ML estimates for real and hypothetical materials:

With ML-r2SCAN+U, we obtain for rhombohedral F6 Rh1 Tl1 (R-3, no. 148) (remark: without LO-TO splitting) a top optical phonon of 576 cm-1. Calculations on orthorhombic Al2 Ba3 La2 (Immm, no. 71) with ML-r2SCAN (remark: without LO-TO splitting) yield a top optical phonon of 223 cm-1. Calculations on triclinic B1 Lu1 O2 Se1 (P-1, no. 2) with ML-r2SCAN (remark: without LO-TO splitting) yield a top optical phonon of 1563 cm-1. With ML-r2SCAN+rVV10, we obtain for rhombohedral calcium scandium oxide (CaSc2O4) (R-3m, no. 166) (remark: without LO-TO splitting) a top optical phonon of 658 cm-1. With ML-r2SCAN+rVV10, we obtain for trigonal Au1 Ba1 Mg1 Sb1 (P-3m1, no. 164) (remark: without LO-TO splitting) a top optical phonon of 218 cm-1. Calculations on W3Ga2 (P4/mbm) with ML-r2SCAN (remark: without LO-TO splitting) yield a top optical phonon of 297 cm-1. Calculations on rhombohedral ordered HgSe0.25S0.75 (R3m, no. 160) with ML-r2SCAN+rVV10 (remark: without LO-TO splitting) yield a top optical phonon of 271 cm-1. Calculations on orthorhombic distrontium silicate (Sr2SiO4) (Pmn2_1, no. 31) with ML-r2SCAN (remark: without LO-TO splitting) yield a top optical phonon of 966 cm-1. With ML-r2SCAN, we obtain for orthorhombic Ir5 N1 Zn1 (Cmm2, no. 35) (remark: without LO-TO splitting) a top optical phonon of 487 cm-1. Calculations on cubic Cr4 Cu1 Se8 Zn1 (F-43m, no. 216) with ML-r2SCAN+U (remark: without LO-TO splitting) yield a top optical phonon of 285 cm-1. Calculations on orthorhombic S5 Sn1 Sr2 (P2_12_12, no. 18) with ML-r2SCAN (remark: without LO-TO splitting) yield a top optical phonon of 420 cm-1. Calculations on tetragonal spinel CuRh2O4 with ML-r2SCAN (remark: without LO-TO splitting) yield a top optical phonon of 613 cm-1. With ML-r2SCAN+rVV10, we obtain for monoclinic F2 Hg2 O2 Se1 (P2/c, no. 13) (remark: without LO-TO splitting) a top optical phonon of 750 cm-1. Calculations on RbAgMoO4 (Cc) with ML-r2SCAN (remark: without LO-TO splitting) yield a top optical phonon of 910 cm-1. Calculations on orthorhombic Cu3 Ge1 Te4 (Pmn2_1, no. 31) with ML-PBEsol+U (remark: without LO-TO splitting) yield a top optical phonon of 214 cm-1. With ML-r2SCAN, we obtain for orthorhombic Cd1 Co1 P2 (Aem2, no. 39) (remark: without LO-TO splitting) a top optical phonon of 427 cm-1. With ML-r2SCAN+U, we obtain for tetragonal Ca1 H16 Li2 Ru1 U2 (I-4, no. 82) (remark: without LO-TO splitting) a top optical phonon of 1824 cm-1. Calculations on rhombohedral As2 S1 Se2 (R3m, no. 160) with ML-r2SCAN+rVV10 (remark: without LO-TO splitting) yield a top optical phonon of 297 cm-1. Calculations on orthorhombic Be2 Ca1 Sb6 Sr6 (Cmc2_1, no. 36) with ML-r2SCAN+rVV10 (remark: without LO-TO splitting) yield a top optical phonon of 489 cm-1. With ML-r2SCAN+U, we obtain for PbLaCrPtO6 (Pc) (remark: without LO-TO splitting) a top optical phonon of 672 cm-1. Calculations on orthorhombic rubidium triiodide (RbI3) (Pnma, no. 62) with ML-r2SCAN+rVV10 (remark: without LO-TO splitting) yield a top optical phonon of 152 cm-1. Calculations on rhombohedral Cd1 Ga3 P1 S1 Se2 (R3m, no. 160) with ML-r2SCANh (remark: without LO-TO splitting) yield a top optical phonon of 365 cm-1. Calculations on tetragonal Cu2 Ni1 O4 (I4_1/a, no. 88) with ML-r2SCAN (remark: without LO-TO splitting) yield a top optical phonon of 674 cm-1. Calculations on triclinic Ge2 Ni1 O7 Si1 (P1, no. 1) with ML-r2SCAN (remark: without LO-TO splitting) yield a top optical phonon of 1001 cm-1. With ML-r2SCAN, we obtain for monoclinic Ca1 Mo1 Na1 O6 Y1 (P2_1, no. 4) (remark: without LO-TO splitting) a top optical phonon of 830 cm-1. With ML-r2SCAN+rVV10, we obtain for triclinic As4 Ni3 Se6 Te6 Zn3 (P1, no. 1) (remark: without LO-TO splitting) a top optical phonon of 265 cm-1. Calculations on Gd8TaNb7O32 (C2) with ML-r2SCAN (remark: without LO-TO splitting) yield a top optical phonon of 832 cm-1. With ML-r2SCAN, we obtain for CrVO4-type thallic phosphate (remark: without LO-TO splitting) a top optical phonon of 1128 cm-1. Calculations on triclinic Ag4 F12 Sn1 Zn3 (P-1, no. 2) with ML-r2SCAN (remark: without LO-TO splitting) yield a top optical phonon of 448 cm-1. With ML-r2SCAN, we obtain for monoclinic Ba1 Hf6 N9 Rb1 (C2, no. 5) (remark: without LO-TO splitting) a top optical phonon of 760 cm-1. Calculations on AgGa2AsSe2 (Cc) with ML-r2SCAN+rVV10 (remark: without LO-TO splitting) yield a top optical phonon of 278 cm-1. With ML-r2SCANh, we obtain for monoclinic Ca1 Ge1 O5 Pt1 (C2/c, no. 15) (remark: without LO-TO splitting) a top optical phonon of 837 cm-1.